Learned estimates of DFT results for real and hypothetical materials.

According to ML-HSE06, Ag on the Pd site (Ag_Pd) in AgPdAsS3 [P2_12_12_1] (remark: further charges may be stable) has an acceptor ionization energy (−1/0) of 0.76 eV.
According to ML-HSE06, a Sn dopant on a N site (Sn_N) in Ga2AlN3 [P3m1] (remark: further charges may be stable) has an acceptor ionization energy (−1/0) of 2.51 eV.
According to ML-DD-RSH-CAM, N on O's site in CaZr2TeO8 [Cmmm] (remark: further charges may be stable) has an acceptor ionization energy (−1/0) of 3.63 eV.
According to ML-r²SCAN+rVV10 with HSE06 band edges, a Cd dopant on a Bi site (Cd_Bi) in RaBi2F8 [I2_13] (remark: further charges may be stable) has an acceptor ionization energy (−1/0) of 1.54 eV.
At the ML-r²SCAN+rVV10 with HSE06 band edges level, Li on Mg's site in Ba2MgTe3 [P-3m1] (remark: further charges may be stable) shows an acceptor ionization energy (−1/0) of 0.24 eV.
At the ML-HSE06 level, Ta on the In site (Ta_In) in Ba2InTaS6 [P2_1/c] (remark: further charges may be stable) shows an acceptor ionization energy (−1/0) of 1.91 eV.
At the ML-r²SCAN with HSE06 band edges level, a Bi dopant on a Sn site (Bi_Sn) in Nb2NiRuSn2 [I-42d] (remark: further charges may be stable) shows an acceptor ionization energy (−1/0) of 0.81 eV.
At the ML-r²SCAN+rVV10 with HSE06 band edges level, a Si dopant on an Al site (Si_Al) in Ag2Al2Te3S [C2] (remark: further charges may be stable) shows an acceptor ionization energy (−1/0) of 1.64 eV.
At the ML-HSE06 level, a Li dopant on a Mg site (Li_Mg) in BaMgBiF [P4/nmm] (remark: further charges may be stable) shows an acceptor ionization energy (−1/0) of 0.01 eV.
At the ML-r²SCAN with HSE06 band edges level, the Au vacancy (V_Au) in BaAu2O4 [I4_1/a] (remark: further charges may be stable) shows an acceptor ionization energy (−1/0) of 1.65 eV.
According to ML-r²SCAN with HSE06 band edges, the S vacancy (V_S) in BaCa2Tl2S6 [Pc] (remark: further charges may be stable) has an acceptor ionization energy (−1/0) of 1.83 eV.
At the ML-DD-RSH-CAM level, the S vacancy (V_S) in Ag3TaS4 [P-43m] (remark: further charges may be stable) shows an acceptor ionization energy (−1/0) of 3.25 eV.
According to ML-r²SCAN+rVV10 with HSE06 band edges, the Cs vacancy (V_Cs) in CsAgSe [Cmcm] (remark: further charges may be stable) has an acceptor ionization energy (−1/0) of 0.47 eV.
At the ML-r²SCAN+rVV10 with HSE06 band edges level, Fe on W's site in W3Te2Se4 [P-6m2] (remark: further charges may be stable) shows an acceptor ionization energy (−1/0) of 0.80 eV.
According to ML-DD-RSH-CAM, a Li dopant on a Cd site (Li_Cd) in Cd2GeSiAs4 [I-4] (remark: further charges may be stable) has an acceptor ionization energy (−1/0) of 0.00 eV.
At the ML-HSE06 level, a Pd dopant on a Mg site (Pd_Mg) in BaMg3(CO3)4 [R32] (remark: further charges may be stable) shows an acceptor ionization energy (−1/0) of 4.35 eV.
According to ML-HSE06, an O dopant on a Se site (O_Se) in Tl2HfSe3 [P2_1/m] (remark: further charges may be stable) has an acceptor ionization energy (−1/0) of 1.27 eV.
At the ML-DD-RSH-CAM level, N on the O site (N_O) in ZnSc3ON3 [P1] (remark: further charges may be stable) shows an acceptor ionization energy (−1/0) of 0.26 eV.
According to ML-r²SCAN with HSE06 band edges, the O vacancy (V_O) in Mg5Zn2O7 [C2/m] (remark: further charges may be stable) has an acceptor ionization energy (−1/0) of 4.92 eV.
According to ML-r2SCAN, a Fe dopant on a Hf site (Fe_Hf) in hafnium(IV) oxide [P2_1/c] (remark: further charges may be stable) has an acceptor ionization energy (−1/0) of 1.08 eV.
At the ML-PBE0 level, the N vacancy (V_N) in aluminium nitride [P6_3mc] (remark: further charges may be stable) shows an acceptor ionization energy (−1/0) of 5.11 eV.
According to ML-r²SCAN with HSE06 band edges, a N dopant on an O site (N_O) in NaCaSiO3(OH) [P2_1] (remark: further charges may be stable) has an acceptor ionization energy (−1/0) of 2.30 eV.
At the ML-r²SCAN with HSE06 band edges level, Sn on In's site in Cu2InGaS4 [I-4] (remark: further charges may be stable) shows an acceptor ionization energy (−1/0) of 1.52 eV.
At the ML-r²SCAN with HSE06 band edges level, a Fe dopant on a Zn site (Fe_Zn) in zinc monoselenide [F-43m] (remark: further charges may be stable) shows an acceptor ionization energy (−1/0) of 2.46 eV.